Surrogate-model predictions

Calculations on rhombohedral MgCN<sub>2</sub>(01-12) covered by bct In(001) with surrogate r²SCAN+rVV10 (remark: this method failed a lab check: work of separation) yield an interfacial work of separation of 0.3 J m-2.
Calculations on marcasite-type NiSb<sub>2</sub>(101) covered by TaN(10-10) (P-6m2) with surrogate r²SCAN+rVV10 yield an interfacial work of separation of 0.8 J m-2.
Calculations on face-centered cubic Pt(100) covered by tetragonal HfH<sub>2</sub>(112) with surrogate r²SCAN+rVV10 yield an interfacial work of separation of 4.4 J m-2.
Calculations on B1 HoS(100) covered by hexagonal Mg(0001) with surrogate r²SCAN+rVV10 yield an interfacial work of separation of 0.9 J m-2.
With surrogate r²SCAN+rVV10, we obtain for defect chalcopyrite ZnIn<sub>2</sub>Se<sub>4</sub>(100) covered by hexagonal CuAlO<sub>2</sub>(10-10) an interfacial work of separation of 0.7 J m-2.
With surrogate r²SCAN+rVV10, we obtain for Pu2C3-type Y<sub>2</sub>C<sub>3</sub>(100) covered by hexagonal VB<sub>2</sub>(10-12) an interfacial work of separation of 3.5 J m-2.
With surrogate r²SCAN+rVV10, we obtain for I4/mcm Ta5Si3(110) on Pm-3m Ni3Si(110) an interfacial work of separation of 5.5 J m-2.
With surrogate r²SCAN+rVV10, we obtain for orthorhombic CsPbBr<sub>3</sub>(010) covered by cubic Ir(100) (remark: this method failed a lab check: work of separation) an interfacial work of separation of 1.2 J m-2.
With surrogate r²SCAN+rVV10, we obtain for Pm-3m TmMg(110) on Pm-3n Nb3Sn(110) an interfacial work of separation of 3.1 J m-2.
With surrogate r²SCAN+rVV10, we obtain for Be(0001) deposited on SrO-terminated SrTiO<sub>3</sub>(001) (cubic perovskite type) (remark: this method failed a lab check: a work of adhesion's change between two substrates) an interfacial work of separation of 1 J m-2.
With surrogate r²SCAN+rVV10, we obtain for orthorhombic perovskite SrNbO<sub>3</sub>(100) covered by face-centered cubic Pt(100) an interfacial work of separation of 3.8 J m-2.
With surrogate r²SCAN+rVV10, we obtain for P4/mmm CoPt(001) on Pm-3m TbHg(111) an interfacial work of separation of 3.9 J m-2.
With surrogate r²SCAN+rVV10, we obtain for α-GaF<sub>3</sub>(01-12) covered by 3C-Ag(111) (remark: this method failed a lab check: work of separation) an interfacial work of separation of 0.6 J m-2.
With surrogate r²SCAN+rVV10, we obtain for tetragonal Ba<sub>2</sub>CaWO<sub>6</sub>(110) covered by cubic MgAl<sub>2</sub>O<sub>4</sub>(100) an interfacial work of separation of 2.4 J m-2.
With surrogate r²SCAN+rVV10, we obtain for hexagonal WSe<sub>2</sub>(0001) covered by cubic SrHg(111) (remark: this method failed a lab check: work of separation) an interfacial work of separation of 0.8 J m-2.
With surrogate r²SCAN+rVV10, we obtain for rhombohedral Ni<sub>3</sub>Se<sub>2</sub>(01-12) covered by hexagonal LaCu<sub>2</sub>(0001) an interfacial work of separation of 2.2 J m-2.
With surrogate r²SCAN+rVV10, we obtain for the Rb₂PtCl₆(110)/SrTe(100) interface an interfacial work of separation of 0.3 J m-2.
With surrogate r²SCAN+rVV10, we obtain for monoclinic HfSe<sub>3</sub>(001) covered by orthorhombic Nb<sub>3</sub>B<sub>4</sub>(001) (remark: this method failed a lab check: work of separation) an interfacial work of separation of 2.7 J m-2.
With surrogate r²SCAN+rVV10, we obtain for CoAl(110) deposited on Pd-terminated PdCoO<sub>2</sub>(0001) (delafossite type) (remark: this method has passed no lab check, and failed one on pairs that react) an interfacial work of separation of 5 J m-2.
Calculations on cubic TiIr<sub>3</sub>(100) covered by tetragonal CoSn<sub>2</sub>(110) with surrogate r²SCAN+rVV10 yield an interfacial work of separation of 3.4 J m-2.
With surrogate r²SCAN+rVV10, we obtain for trigonal Zr<sub>5</sub>Te<sub>6</sub>(11-20) covered by monoclinic Ta<sub>2</sub>Te<sub>3</sub>(20-1) an interfacial work of separation of 0.6 J m-2.
Calculations on Fm-3m Rh(110) on P6/mmm TaB2(10-11) with surrogate r²SCAN+rVV10 yield an interfacial work of separation of 4.2 J m-2.
Calculations on CoAl(110) deposited on Mo-terminated Mo<sub>3</sub>Si(110) (A15 type) with surrogate r²SCAN+rVV10 (remark: this method has passed no lab check, and failed one on pairs that react) yield an interfacial work of separation of 4.5 J m-2.
With surrogate r²SCAN+rVV10, we obtain for rhombohedral MoB<sub>2</sub>(10-11) covered by face-centered cubic Pt(111) an interfacial work of separation of 4.7 J m-2.
Calculations on tetragonal CuGaS<sub>2</sub>(101) covered by MAX-phase Zr<sub>2</sub>InN(10-10) with surrogate r²SCAN+rVV10 (remark: this method failed a lab check: work of separation) yield an interfacial work of separation of 1.3 J m-2.
With surrogate r²SCAN+rVV10, we obtain for rhombohedral B<sub>6</sub>P(0001) covered by tetragonal Ta<sub>2</sub>Si(112) (remark: this method failed a lab check: work of separation) an interfacial work of separation of 4.4 J m-2.
With surrogate r²SCAN+rVV10, we obtain for orthorhombic CrB(021) covered by cubic CoAl(110) an interfacial work of separation of 4.9 J m-2.
With surrogate r²SCAN+rVV10, we obtain for tetragonal Nb<sub>5</sub>Ge<sub>3</sub>(110) covered by monoclinic TaTe<sub>2</sub>(20-1) an interfacial work of separation of 1.7 J m-2.
Calculations on Fm-3m HgPo(110) on P4mm BaTiO3(210) with surrogate r²SCAN+rVV10 (remark: this method failed a lab check: work of separation) yield an interfacial work of separation of 0.8 J m-2.
With surrogate r²SCAN+rVV10, we obtain for cubic Rb<sub>2</sub>O(111) covered by tetragonal SnO<sub>2</sub>(101) an interfacial work of separation of 0.8 J m-2.
Calculations on R-3m Y2C(10-14) on Pm-3m FeRh(111) with surrogate r²SCAN+rVV10 yield an interfacial work of separation of 3.1 J m-2.
Calculations on yellow TlI(010) covered by α-V<sub>3</sub>S(101) with surrogate r²SCAN+rVV10 (remark: this method failed a lab check: work of separation) yield an interfacial work of separation of 1 J m-2.